Compound & Theory & Remark & n-type Schottky barrier [eV] \\
\hline
GaTe monolayer on a Sc(10-10) electrode & ML-r²SCAN+rVV10 with HSE06 band edges & this method failed a lab check & 1.24 \\
GeS monolayer on a Cu(100) electrode & ML-r²SCAN+rVV10 with HSE06 band edges & this method failed a lab check & 0.87 \\
PtTe2 monolayer on a Rh(100) electrode & ML-r²SCAN+rVV10 with HSE06 band edges & this method failed a lab check & 1.02 \\
BiOI monolayer on a Pt(111) electrode & ML-r²SCAN+rVV10 with HSE06 band edges & this method failed a lab check & -0.13 \\
MoTe2 monolayer on a Bi(0001) electrode & ML-r²SCAN+rVV10 with HSE06 band edges & this method failed a lab check & 0.30 \\
Bi2Se3 monolayer on a graphite electrode & ML-r²SCAN+rVV10 with HSE06 band edges & this method failed a lab check & -0.61 \\
monolayer TiS3 on TaSe2 & ML-r²SCAN+rVV10 with HSE06 band edges & this method failed a lab check & 0.79 \\
monolayer ZrS2 on Tl(10-10) & ML-r²SCAN+rVV10 with HSE06 band edges & this method failed a lab check & 0.28 \\
SnSe monolayer on a Ga(010) electrode & ML-r²SCAN+rVV10 with HSE06 band edges & this method failed a lab check & 0.71 \\
TiS3 monolayer on a Pd(100) electrode & ML-r²SCAN+rVV10 with HSE06 band edges & this method failed a lab check & 0.30 \\
arsenene monolayer on a Co(10-10) electrode & ML-r²SCAN+rVV10 with HSE06 band edges & this method failed a lab check & 0.82 \\
monolayer MoSi2N4 on Ru(0001) & ML-r²SCAN+rVV10 with HSE06 band edges & this method failed a lab check & 0.35 \\